Estimated by a model fitted to DFT

trigonal IrGe₄ (0001)/hexagonal Hf (0001) stack by ML-predicted r2SCAN+rVV10 → ideal work of separation 3.98 J m-2
cubic LuMg (110)/cubic MnS (100) stack by ML-predicted r2SCAN+rVV10 (remark: this method failed a lab check: work of separation) → ideal work of separation 1.56 J m-2
P6/mmm ThIr5(10-10) on Pnma Pt2Ge3(001) by ML-predicted r2SCAN+rVV10 → ideal work of separation 3.19 J m-2
CuZn (110)/Ta-terminated 211 MAX-structured Ta₂AlC (0001) by ML-predicted r2SCAN+rVV10 (remark: this method has passed no lab check, and failed one on pairs that react) → ideal work of separation 3.95 J m-2
Ag(001) on YOF(0001) (rhombohedral oxyfluoride structure) by ML-predicted r2SCAN+rVV10 (remark: this method failed a lab check: a work of adhesion's change between two substrates) → ideal work of separation 0.46 J m-2
β-W (111)/trigonal CaMg₂Sb₂ (0001) stack by ML-predicted r2SCAN+rVV10 (remark: this method failed a lab check: work of separation) → ideal work of separation 2.5 J m-2
rhombohedral MgPdF₆ (01-12)/TiO₂ (110) [P4₂/mnm] stack by ML-predicted r2SCAN+rVV10 → ideal work of separation 0.35 J m-2
hexagonal Hf (0001)/6H SiC (0001)B stack by ML-predicted r2SCAN+rVV10 (remark: this method failed a lab check: work of separation) → ideal work of separation 5.94 J m-2
Pmmn TaNi3(100) on Pm-3m FeNi3(111) by ML-predicted r2SCAN+rVV10 → ideal work of separation 5.3 J m-2
monoclinic TaAs₂ (20-1)/tetragonal BaAu₂O₄ (110) stack by ML-predicted r2SCAN+rVV10 (remark: this method failed a lab check: work of separation) → ideal work of separation 1.61 J m-2
P6/mmm La10Si8O3(10-10) on F-43m ZnTe(110) by ML-predicted r2SCAN+rVV10 (remark: this method failed a lab check: work of separation) → ideal work of separation 0.91 J m-2
tetragonal CaO₂ (001)/monoclinic BiVO₄ (010) stack by ML-predicted r2SCAN+rVV10 → ideal work of separation 0.61 J m-2